Estimates, from a fitted model

Columns: ML-estimated band gap [eV]; ML-estimated bulk modulus [GPa]; ML-estimated heat of formation [eV/atom]; ML-estimated modulus of elasticity [gigapascals]
Sr0.12Ca2.88Fe2O5Cl2 = 2.1, 86, -2.55, 100
SrTaS2N = 1.4, 94, -1.60, 130
TaSbCr2O8 = 2.6, 195, -2.36, 290
Ti0.88In0.12O1.9174 = 3.2, 195, -3.13, 220
Ru2PbO6 (P-31m) = 0.41, 97, -1.06, 100
Bi4Ge1.56Si1.44O12 = 3.8, 73, -1.89, 110
ErSbGeO6 (Pbcn) = 4.4, 170, -2.48, 210
CsMgBr3 (cesium magnesium bromide) = 6.5, 14.7, -2.00, 18
Na2S0.5Se0.5O3 = 4.9, 40.9, -1.83, 51
C1.6Ir0.4S3 = 2.5, 10.7, 0.10, 18
Sr3WN4 = 2.4, 72, -1.09, 80
Cu3Mo1.84W0.16O9 = 2.3, 49.4, -1.49, 70
P2Pd3O8 = 2.4, 41.8, -1.64, 57
InCuGeSe3.4Te0.6 = 1.3, 40.5, -0.43, 52
K0.6YAg0.4Te2O6 = 3.5, 46.0, -1.94, 61
BiTeBr0.85I0.15 = 0.55, 22.4, -0.41, 28